Surrogate-model predictions

[ML-estimated r²SCAN+rVV10] film of hexagonal LaCu2 (0001) on rhombohedral PdCoO2 (0001): ideal work of separation = 4.95 J/m^2
[ML-estimated r²SCAN+rVV10] film of tetragonal Na2HgO2 (001) on rhombohedral RbLaO2 (10-14): ideal work of separation = 0.48 J/m^2
[ML-estimated r²SCAN+rVV10] K(110) on MoB(112) (α-MoB structure) (remark: this method has passed no lab check, and failed one on pairs that react): ideal work of separation = 1.24 J/m^2
[ML-estimated r²SCAN+rVV10] film of orthorhombic Rb2PtS2 (011) on orthorhombic InGaN2 (100) [wurtzite (11-20)]: ideal work of separation = 0.62 J/m^2
[ML-estimated r²SCAN+rVV10] film of cubic AcH2 (110) on trigonal Ag2F (01-11): ideal work of separation = 2.94 J/m^2
[ML-estimated r²SCAN+rVV10] film of trigonal GaAsO4 (0001) on trigonal SrMg2Bi2 (0001): ideal work of separation = 2.3 J/m^2
[ML-estimated r²SCAN+rVV10] F-43m BAs(110) on Fm-3m K2SnCl6(110): ideal work of separation = 0.46 J/m^2
[ML-estimated r²SCAN+rVV10] film of cubic VH2 (111) on bcc Na (110): ideal work of separation = 0.89 J/m^2